# Approximate values from a learned model for real and hypothetical materials (not calculations)

According to ML-r2SCAN, Ag3Al5O9 [P-3m1] (temperature: 300) has an isotropic average of the lattice thermal conductivity tensor at 300 K without isotopic disorder (phonon Boltzmann equation, r2SCAN meta-GGA) of 26.3 W/mK.